At the ML-HSE06 level, Si16.9Ta8.9Al7.3O66.9 glass (remark: a learned potential made the glass) shows a predicted Eg (with band tails) of 4.9 eV. According to ML-r2SCAN+rVV10, monoclinic NaZnPO4 (P2_1/c) has an electron effective mass m* of 0.5 m_e. At the ML-r²SCAN level, tetragonal Sr2AgAl7 (P-4m2) shows a predicted VBM–CBM gap of 0.0 eV. According to ML-r²SCAN, the (42-3) surface plane of monoclinic LiSbP2O7 (C2) has a surface energy σ of 0.5 J m⁻². According to ML-r²SCAN, InBiSb4TeSe (Fdd2) has a G of 18 GPa. According to ML-HSE06 with spin–orbit coupling, Ga0.1875In0.8125As/Zn0.3125Cd0.1875Mg0.5Se, (001) orientation, at the in-plane lattice constant of AlSb (remark: this method failed a lab check) has a ΔEv (In0.8125Ga0.1875As relative to Zn0.3125Cd0.1875Mg0.5Se) of 1.1 eV. At the ML-r2SCAN+rVV10 level, (La0.61Bi0.39)2O3 glass (remark: a learned potential made the glass) shows a formation energy of -2.7 eV atom⁻¹. At the ML-r²SCAN level, monoclinic Mg2Ta3In4Au9O18 (C2/m) shows a static dielectric constant ε0 of 14. According to ML-HSE06, the (311) surface plane of cubic SrYb2O4 (Fd-3m) (from the bulk band edges) has an IP of 5.3 eV. According to ML-r2SCAN+rVV10, the (100) surface plane of monoclinic Rb3GeTe3 (P2_1/c) (from the bulk band edges) has an IP of 3.6 eV. At the ML-r²SCAN level, a neutral Te vacancy in CuAlTe2 (I-42d) (Te-rich) shows an E_f of 3.2 eV. According to ML-r2SCAN+rVV10, the interface between Sn (100) and wolframite-type InTaO4 (−111) (remark: this method failed a lab check) has a W_sep of 0.6 J m⁻². According to ML-r2SCAN with hybrid band edges, amorphous BNbO4/ML WS2 (remark: a learned potential made the glass; this method failed a lab check) has a ΔEc (BNbO4 relative to WS2) of 0.3 eV. At the ML-HSE06 level, Ge_Be in rhombohedral Be4GeIrO8 (R-3) (remark: further charges may be stable) shows a (0/-1) charge transition level above the VBM of 2.4 eV. According to ML-r²SCAN, triclinic Zr4Sc2PtO8 (P1) has a static dielectric constant ε0 of 25. At the ML-r²SCAN level, tetragonal Ca4In2O (I4_1/amd) shows a predicted VBM–CBM gap of 0.0 eV. According to ML-r2SCAN+rVV10, Co(0001) on TiSi2(010) (C54 structure) (remark: this method failed a lab check) has a W_sep of 3.8 J m⁻². According to ML-r²SCAN, Zr5Bi (R32) has a heat of formation of -0.1 eV atom⁻¹. At the ML-r²SCAN level, the (001) surface plane of tetragonal Li2Sr2V3O10 (I4/mmm) shows a surface energy σ of 0.5 J m⁻². According to ML-r²SCAN, cubic Sr3Y2Mo3O6N6 (Ia-3) has a static dielectric constant ε0 of 15. At the ML model of a learned potential level, amorphous Al78Te22 oxide shows a density of 3.6 g/cc. According to ML-r²SCAN, the (101) surface plane of tetragonal Ca2BeH2F4 (I-42m) (from the bulk band edges) has an IP of 6.2 eV. At the ML-r²SCAN level, orthorhombic SrRh2Sb3 (Cmcm) shows a plasma energy of 3.1 eV. According to ML-r²SCAN, rhombohedral LiCa3Bi3Cl2O7 (R3c) has a hole effective mass of 3.1 m_e. At the ML-r²SCAN level, triclinic Mo2O5(SeO4) (P-1) shows a high-frequency dielectric constant ε∞ (r2SCAN) of 4.5. According to ML-r²SCAN, orthorhombic AlTi3N4 (Pnma) has a predicted VBM–CBM gap of 0.0 eV. According to ML-r2SCAN+U, the (0001) surface plane of rhombohedral CdTiO3 (R-3) has an IP of 5.9 eV. According to ML-r²SCAN, tetragonal Sr2RhCu3Ge4 (P-4) has a bulk elastic modulus of 84 GPa. According to ML-r²SCAN, a dilute Zr solute in Sn (I41/amd) has an E_sol relative to the pure solute element of 0.2 eV. According to ML-r2SCAN with hybrid band edges, amorphous Ta0.8Lu0.2O2.3/GaN (remark: a learned potential made the glass; this method failed a lab check) has a ΔEc (Ta0.8Lu0.2O2.3 relative to GaN) of 1.4 eV. According to ML-r²SCAN, Mg10Ni2Sn10Rh3 (P2/c) has a plasma energy of 3.8 eV. At the ML-r²SCAN level, Hg4PdO6 (R-3c) shows a high-frequency dielectric constant ε∞ (r2SCAN) of 7.5.